Machine-learning estimates, not calculations

Compound, Space group, System, Theory, Result
2H-MoS2, P63/mmc, complex of the P_Mo substitutional defect and the Se-on-S substitution at nearest-neighbour separation, estimated HSE06, binding energy of the pair in charge state -1 0.07 eV
tungstenite (WS2), P63/mmc, Mg at a site normally held by W immediately neighbouring Sc on the W sublattice, ML-estimated HSE06, binding energy (positive if they attract) (between neutral defects) 0.86 eV